Rough figures, taken from calculations and perturbed at random

| Compound | Space group | System | Method | Remark | Result |
|---|---|---|---|---|---|
| zinc-blende AlAs | F-43m | 1NN complex of a vacant Al site with substitutional Be on the Al site | approximate HSE06 | the host may rearrange around Be_Al–v_Al(0); Be_Al–v_Al can rearrange into a lower defect; v_Al(+1) can rearrange into a lower defect; v_Al can rearrange into a lower defect | binding energy of the 0 complex 1.19 eV |
| cubic CdTe | - | Cd vacancy and Ga substituting for Cd side by side | approximate HSE06 | - | defect-pair binding energy for Ga_Cd(+1) + v_Cd(-2) → Ga_Cd–v_Cd(-1) 1.06 eV |